| Compound | Space group | Case | Functional | Remark | Result |
|---|---|---|---|---|---|
| IrFe3Hf2(10-10) surface | P63/mmc | - | ML-r2SCAN | - | E_vac − EF 3.92 eV |
| a-WO3-Al2O3-CaO (molar ratio 63.4:24.2:12.4) | - | - | ML-r2SCAN | a learned potential made the glass | static k value 8.3 |
| Cs4Cu6S5 | P31m | (11-20) surface | ML-r2SCAN+rVV10 | - | specific surface energy 0.32 J m⁻² |
| amorphous SiO2/HfO2 stack with an oxide layer whose cations are 50% uranium and 50% indium | - | - | ML-r2SCAN | a learned potential made the glass; this method failed a lab check; the HfO2 is largely crystalline | Vt shift -0.130 V |
| LaScO3/Sr0.5Pb0.5Sn0.75Ti0.25O3 interface (substrate: SrHf0.5Ti0.5O3(001)) | - | - | an ML model of a dielectric-dependent hybrid + SOC | this method failed a lab check | VBM of LaScO3 relative to Sr0.5Pb0.5Sn0.75Ti0.25O3 -0.63 eV |
| amorphous B70Hf30 oxide | - | - | ML-r2SCAN+rVV10 | a learned potential made the glass | formation energy -2.93 eV per atom |
| NbS2/1L WSe2 contact | - | - | ML-r2SCAN+rVV10 with HSE06 band edges | this method failed a lab check | Ec − EF at the interface 1.92 eV |
| monoclinic MoO2 (010) on Ba2OTe (001), coincidence cell 2 | - | - | ML-r2SCAN+rVV10 with HSE06 band edges | this method failed a lab check | Ec − EF at the interface 2.25 eV |
| Zn2Au4Mn | I4/mmm | - | ML-r2SCAN | - | plasma frequency ωp 5.96 eV |
| a-SrO-Al2O3 (molar ratio 94.7:5.3) | - | - | ML-r2SCAN with HSE06's shift | a learned potential made the glass; this method failed a lab check | estimated optical band gap Eg from the Tauc plot 3.81 eV |
| CoNi3Ge8 | P2/m | - | ML-r2SCAN | - | ΔEf -0.09 eV per atom |
| Ca2Ta2O7 (100)/SrV2O6 (101) | - | - | ML-r2SCAN+rVV10 | this method failed a lab check | work of interfacial separation 1.20 J m⁻² |